crystal; space group; method; remark; result
CsLaGeSe4; P21; ML-HSEsol; -; estimated energy gap 2.7 eV
Ni(001) on SnO2(101) (rutile structure); -; ML-r2SCAN+rVV10; this method failed a lab check; interfacial work of separation 2.5 J m-2
F; P63/mmc; ML-r2SCAN+rVV10; -; electron effective mass 2.2 m₀
V2CrRbO7; P2/c; ML-HSE06; -; ion-clamped dielectric constant 4.2